Estimates, from a fitted model

For each compound: ML-estimated shear modulus [GPa]; ML-estimated enthalpy of formation ΔH_f [eV/atom]
MnGe6: 54 0.01
K0.5Rb0.5I: 5.4 -1.7
Ir2AlB2: 108 -0.51
Ba0.4Tm0.6 (Im-3m, No. 229): 11.2 -0.03
ZnKCl3: 8.8 -1.8
Sr2SnMn2As2S2 (I4/mmm): 30.2 -1.1
Al0.8Co4.74Rh1.58W0.88: 118 -0.19
AlAsMoO7: 32.8 -2.1
Ga2Ta: 75 -0.21
Fe1.1Mg0.9SiO4 (Fd-3m, No. 227): 84 -2.7
Ca3Al2Ge0.2Si2.8O12: 108 -3.4
Cd2Ge: 25.9 0.01
TmRu: 53 -0.49
Zn0.6956Ca0.0444Fe0.18Mg0.08Al2O4: 103 -3.1
Sc3Si (Fm-3m, No. 225): 46.3 -0.62
Lu4Sb2SO12: 38.6 -2.8